{"compound": "NbV4Mo", "space_group": "F-43m", "system": "Nb_Mo + Mo_Nb antisite pair, charge: 0", "method": "ML-r2SCAN", "energy to exchange two nearby atoms [eV]": -0.05}
{"compound": "Ac3HfTlSeO7", "space_group": "C2/c", "method": "ML-r²SCAN+rVV10", "mean lattice thermal conductivity with one isotope of each element at 300 K by the Boltzmann equation in r2SCAN [W/(m K)]": 2.14}
{"compound": "GaAs0.0625Sb0.9375/In0.875Ga0.125As0.4375P0.5625 on Al0.75Ga0.25Sb(110)", "method": "ML-HSE06 + spin-orbit coupling", "remark": "this method failed a lab check", "hole barrier from the first layer into the second [eV]": 0.64}
{"compound": "Mo(110) on ReB2(11−20)", "method": "ML-r²SCAN+rVV10", "remark": "this method failed a lab check", "work of separation [J/m²]": 5.67}